Estimated by a model fitted to DFT

Q: What does surrogate HSE06 hybrid DFT give for Lu on Hf's site next to Re on Hf's site in HfO2 [Pca21] (remark: shallow levels aren't counted)?
A: The charge-state transition level (+2/+1) referenced to the VBM is 2.37 eV.

Q: What does surrogate HSE06 hybrid DFT give for the Ta_Ga–Ta_Zn pair in IGZO [P2/m] (an ordered alloy) (remark: shallow levels aren't counted)?
A: The charge-state transition level (+5/+4) under the CBM is 0.96 eV.

Task: estimate the ML-estimated HSE06 hybrid DFT result for Li on W's site next to Re on W's site in 2H-WSe2 [P63/mmc].
Answer: E_bind (Li_W^-3 + Re_W^+1 ⇌ (Li_W–Re_W)^-2, isolated defects minus complex) 1.39 eV

Task: estimate the ML-predicted HSE06 hybrid DFT result for F on As's site next to In on Ga's site in zinc-blende GaAs [F-43m].
Answer: E_bind (neutral defects, isolated defects minus complex) 0.62 eV

Task: estimate the estimated r2SCAN meta-GGA result for vacancy-mediated As diffusion on the Si sublattice in silicon (+1 charge state).
Answer: migration barrier 1.07 eV

Task: estimate the ML-HSE06 hybrid DFT result for the Cl_i–Cr_i pair in diamond (carbon).
Answer: E_bind (EF = Ev + Eg/2, isolated defects minus complex) 2.39 eV

Task: estimate the ML-HSE06 hybrid DFT result for the C_O–V_Ga pair in monoclinic gallium oxide (remark: shallow levels aren't counted).
Answer: charge-state transition level (+3/+1) referenced to the VBM 2.51 eV

Q: What does estimated HSE06 hybrid DFT give for the Be_i–Cl_i pair in quartz-type germanium dioxide (remark: shallow levels aren't counted)?
A: The charge-state transition level (+3/+1) referenced to the VBM is 1.78 eV.

Task: estimate the estimated HSE06 hybrid DFT result for the Ca_In–V_In pair in CuAu-I ordered In0.5Ga0.5As (an ordered alloy) (remark: shallow levels aren't counted).
Answer: charge-state transition level (0/−1) referenced to the VBM 0.37 eV

Q: What does ML-HSE06 hybrid DFT give for the Mn_La–N_i pair in rhombohedral perovskite lanthanum aluminate?
A: The E_bind (Mn_La^+1 + N_i^+2 ⇌ (Mn_La–N_i)^+3, isolated defects minus complex) is 1.33 eV.

Q: What does ML-HSE06 hybrid DFT give for the Al_Y–Nb_Y pair in cubic yttrium oxide [Ia-3]?
A: The E_bind (Al_Y^0 + Nb_Y^+1 ⇌ (Al_Y–Nb_Y)^+1, isolated defects minus complex) is 0.36 eV.

Q: What does surrogate HSE06 hybrid DFT give for the C_Si–Sb_Si pair in α-quartz silica [P3_221] (remark: shallow levels aren't counted)?
A: The charge-state transition level (+1/−1) referenced to the VBM is 4.32 eV.

Task: estimate the ML-r2SCAN meta-GGA result for Mo migration by the interstitial mechanism in AlAs [F-43m] (zinc-blende, charge +4).
Answer: migration barrier 1.8 eV

Q: What does ML-HSE06 hybrid DFT give for the B_C–Mg_Si pair in 4H-silicon carbide (remark: shallow levels aren't counted)?
A: The charge-state transition level (−2/−3) referenced to the VBM is 2.98 eV.

Task: estimate the ML-predicted HSE06 hybrid DFT result for N on O's site next to interstitial O in HfZrO4 [Pc] (an ordered alloy).
Answer: E_bind (n-type limit, EF = Ec, isolated defects minus complex) -0.02 eV

Q: What does estimated HSE06 hybrid DFT give for Si on Al's site next to Sn on Al's site in wurtzite AlN [P63mc]?
A: The E_bind (n-type limit, EF = Ec, isolated defects minus complex) is 1.04 eV.